Approximate values from a learned model for possibly hypothetical materials

| crystal | space group | method | r2SCAN gap without the coupling [eV] |
|---|---|---|---|
| MgHg2CdS4 | I-42m | ML-DFT (r2SCAN) | 1.2 |
| CuNiAlBr₆ | R3, No. 146 | ML-DFT (r2SCAN) | 1.4 |
| CuIn₅Se₈ | C2, No. 5 | ML-DFT (r2SCAN) | 0.4 |
| NaTlS | Pmmn, No. 59 | ML-DFT (r2SCAN) | 1.1 |
| ThSe3 | P21/m | ML-DFT (r2SCAN) | 1.6 |
| Li₂HTeSO₅F₃ | P2₁/c, No. 14 | ML-DFT (r2SCAN) | 4.8 |
| Cs4Mg2PbSn | Amm2 | ML-DFT (r2SCAN) | 0.4 |
| Na₃Ag₃As₂ | R3̄m, No. 166 | ML-DFT (r2SCAN) | 0.6 |